Estimated by a model fitted to DFT

Formula  Space group  System  Theory  Remark  Result
α-quartz GeO2  -  indium at the germanium position paired with selenium at the oxygen position  surrogate HSE06  -  E_bind (energy cost of separating the pair) for neutral pair from neutral constituents 1.79 eV
GaAs  -  copper at the gallium position paired with sodium at the gallium position  surrogate HSE06  -  E_bind (energy cost of separating the pair) for (Cu_Ga-Na_Ga)[−] from Cu_Ga[0] + Na_Ga[−] 0.43 eV
monoclinic ZrO2  -  carbon at the oxygen position paired with a nitrogen interstitial defect  ML-predicted HSE06  -  E_bind (energy cost of separating the pair) for (C_O-N_i)[2+] from C_O[3+] + N_i[−] 3.38 eV
HfO2  P21/c  vanadium migration by the interstitial mechanism, monoclinic, charge +2  estimated HSE06  -  migration barrier 2.85 eV
Si  -  chlorine interstitial defect paired with a nickel interstitial defect  surrogate HSE06  -  E_bind (energy cost of separating the pair) for (Cl_i-Ni_i)[+] from Cl_i[+] + Ni_i[0] 0.27 eV
AlN  -  migration of the vanadium interstitial, charge state 0  ML-r2SCAN  -  migration barrier 2.03 eV
ZnO  -  lithium at the zinc position paired with yttrium at the zinc position  ML-predicted HSE06  -  E_bind (energy cost of separating the pair) for (Li_Zn-Y_Zn)[0] from Li_Zn[−] + Y_Zn[+] 0.62 eV
2H-WSe2  P63/mmc  interstitial F next to interstitial N  estimated HSE06  -  E_bind (energy cost of separating the pair) for neutral pair from neutral constituents 1.58 eV
CdTe  -  migration of the beryllium interstitial, charge state 0  ML-HSE06  -  migration barrier 0.67 eV
alpha-SnO  -  carbon at the tin position paired with gallium at the oxygen position  ML-predicted HSE06  shallow levels aren't counted  (+/3+) level relative to the valence band maximum 0.28 eV
hexagonal La2O3  P-3m1  P on La's site next to a vacancy of O  ML-estimated HSE06  -  E_bind (energy cost of separating the pair) for neutral pair from neutral constituents 0.71 eV
β-Ga2O3  C2/m  interstitial Co next to interstitial Ga  ML-estimated HSE06  shallow levels aren't counted  (2+/4+) level relative to the valence band maximum 3.12 eV
zircon-type ZrSiO4  -  carbon–vacancy pair moving on the oxygen sublattice, charge state 0  ML-estimated r2SCAN  -  migration barrier 2.26 eV
zinc-blende Si0.5Ge0.5  -  sulfur at the germanium position paired with a chromium interstitial defect, atomically ordered alloy  ML-HSE06  shallow levels aren't counted  (0/+) level's depth below the conduction band minimum 0.35 eV
4H-SiC  P63mc  Zr on C's site next to a vacancy of C  ML-estimated HSE06  shallow levels aren't counted  (2+/3+) level relative to the valence band maximum 0.49 eV
rhombohedral perovskite LaAlO3  -  copper at the aluminum position paired with silicon at the lanthanum position  ML-predicted HSE06  -  E_bind (energy cost of separating the pair) for (Cu_Al-Si_La)[−] from Cu_Al[2−] + Si_La[+] 0.91 eV